Surrogate-model predictions

Q: What does surrogate hybrid DFT (HSE06) give for O on Hf's site next to Zn on Hf's site in HfSiO4 in I41/amd?
A: The complex binding energy for neutral defects (energy released on pairing) is 1.83 eV.

Q: What does estimated hybrid DFT (HSE06) give for the Be_Si-Sn_Si associate in alpha-quartz SiO₂ (remark: shallow levels aren't counted)?
A: The (-/2-) level relative to the valence band maximum is 3.13 eV.

Task: estimate the estimated hybrid DFT (HSE06) result for the B_Zr-Cd_Hf associate in monoclinic HfZrO₄ in No. 7 (alloy in an ordered configuration).
Answer: complex binding energy for Fermi level at the host's own trapped hole's level (energy released on pairing) 1.06 eV

Task: estimate the ML-predicted hybrid DFT (HSE06) result for the Fᵢ-Niᵢ associate in baddeleyite-type HfO₂.
Answer: complex binding energy for neutral defects (energy released on pairing) 2.64 eV

Task: estimate the ML-predicted hybrid DFT (HSE06) result for the Ga_La-Sc_La associate in A-type La₂O₃.
Answer: complex binding energy for Ga_La (q = 0) + Sc_La (q = 0) -> (Ga_La-Sc_La) (q = 0) (energy released on pairing) 0.23 eV

Q: What does estimated hybrid DFT (HSE06) give for the Ta_In-W_In associate in bixbyite In₂O₃ in No. 206 (remark: shallow levels aren't counted)?
A: The (5+/4+) level relative to the valence band maximum is 2.01 eV.

Task: estimate the ML-predicted hybrid DFT (HSE06) result for the As_C-Crᵢ associate in cubic C in No. 227 (remark: shallow levels aren't counted).
Answer: (+/0) level relative to the valence band maximum 3.26 eV

Q: What does ML-estimated hybrid DFT (HSE06) give for the complex formed by a Ga-on-As antisite and an interstitial vanadium atom in GaAs (remark: shallow levels aren't counted)?
A: The (+/0) level relative to the valence band maximum is 0.37 eV.

Q: What does estimated hybrid DFT (HSE06) give for the La_B-Si_N associate in c-BN (remark: shallow levels aren't counted)?
A: The (0/-) level relative to the valence band maximum is 3.01 eV.

Q: What does ML-estimated hybrid DFT (HSE06) give for the complex formed by Zr incorporated on the Ga sublattice and an interstitial vanadium atom in GaN (remark: shallow levels aren't counted)?
A: The (+/0) level relative to the valence band maximum is 3.06 eV.

Task: estimate the ML-estimated DFT (r2SCAN) result for diffusion of interstitial N in 3C-SiC in No. 216 (q=-1).
Answer: migration barrier 2.34 eV

Task: estimate the ML-predicted hybrid DFT (HSE06) result for the Ge_In-Si_Ga associate in CuAu-I ordered InGaAs₂ in No. 115 (alloy in an ordered configuration).
Answer: complex binding energy for Ge_In (q = +1) + Si_Ga (q = +1) -> (Ge_In-Si_Ga) (q = +2) (energy released on pairing) -0.31 eV

Task: estimate the ML-hybrid DFT (HSE06) result for the O_Ge-Sb_Ge associate in Ge (remark: shallow levels aren't counted).
Answer: (+/-) level relative to the valence band maximum 0.51 eV

Q: What does estimated hybrid DFT (HSE06) give for the Mn_Ti-Hᵢ associate in rutile TiO₂ in No. 136 (remark: shallow levels aren't counted)?
A: The (3+/2+) level's depth below the conduction band minimum is 3.07 eV.

Q: What does ML-hybrid DFT (HSE06) give for the Nb_Si-Liᵢ associate in beta-Si₃N₄?
A: The complex binding energy for Nb_Si (q = -1) + Liᵢ (q = +1) -> (Nb_Si-Liᵢ) (q = 0) (energy released on pairing) is 1.34 eV.

Q: What does ML-hybrid DFT (HSE06) give for the complex formed by an interstitial F atom and an interstitial vanadium atom in Si (remark: shallow levels aren't counted)?
A: The (+/0) level's depth below the conduction band minimum is 0.47 eV.

Task: estimate the ML-DFT (r2SCAN) result for diffusion of interstitial Ga in rhombohedral LaAlO₃ in No. 167 (q=+1).
Answer: migration barrier 1.21 eV

Q: What does ML-hybrid DFT (HSE06) give for Ba on In's site next to Nb on Ga's site in InGaZnO4 in P2/m (an ordered alloy)?
A: The complex binding energy for Fermi level in the middle of the gap (energy released on pairing) is 0.69 eV.

Q: What does ML-hybrid DFT (HSE06) give for diffusion of interstitial Mn in cuprite Cu₂O in No. 224 (q=+2)?
A: The migration barrier is 0.48 eV.

Q: What does ML-hybrid DFT (HSE06) give for the complex formed by a Te monovacancy and an interstitial vanadium atom in CdTe (remark: shallow levels aren't counted)?
A: The (+/0) level relative to the valence band maximum is 1.35 eV.

Q: What does estimated hybrid DFT (HSE06) give for the Cl_O-O_Al associate in sapphire (Al₂O₃) (remark: shallow levels aren't counted)?
A: The (-/2-) level relative to the valence band maximum is 4.83 eV.

Task: estimate the estimated hybrid DFT (HSE06) result for the La_Mo-Ti_Mo associate in molybdenite (MoS₂) in No. 194.
Answer: complex binding energy for Fermi level at the conduction band minimum (energy released on pairing) -0.74 eV

Q: What does ML-hybrid DFT (HSE06) give for the Ca_Sn-F_O associate in rutile SnO₂ in No. 136?
A: The complex binding energy for neutral defects (energy released on pairing) is 3.2 eV.

Task: estimate the surrogate hybrid DFT (HSE06) result for the Ga_Zr-P_Zr associate in monoclinic ZrO₂ (remark: shallow levels aren't counted).
Answer: (2+/+) level relative to the valence band maximum 0.53 eV